Surrogate-model predictions

ferroelectric orthorhombic hafnium oxide, Al on the Hf site next to interstitial O | estimated HSE | binding energy Eb (positive = bound) for Fermi energy at the conduction band edge: 0.2 eV
α-alumina, C on the O site next to Sc on the Al site | ML-predicted HSE (remark: shallow levels aren't counted) | ε(0/−) − Ev: 3.77 eV
gallium nitride (GaN), Be interstitial next to interstitial Ga | surrogate HSE | binding energy Eb (positive = bound) for Beᵢ•• + Gaᵢ• → (Beᵢ–Gaᵢ)•••: -0.6 eV
SiC (P63mc), O migration by the interstitial mechanism, 4H, charge +2 | surrogate HSE | migration barrier: 3.25 eV
zinc-blende boron arsenide, diffusion of interstitial Si, q = 0 | estimated HSE | migration barrier: 1.3 eV
silicon (Si), C interstitial next to a Cu interstitial | surrogate HSE | binding energy Eb (positive = bound) for Cᵢ′ + Cuᵢ× → (Cᵢ–Cuᵢ)′: 1.61 eV
Cu2O (Pn-3m), interstitial Fe next to interstitial Fe | surrogate HSE | binding energy Eb (positive = bound) for Fermi energy at mid-gap: -0.12 eV
MgO (Fm-3m), B on Mg's site next to interstitial Mn | ML-predicted HSE (remark: shallow levels aren't counted) | ε(4+/3+) − Ev: 1.49 eV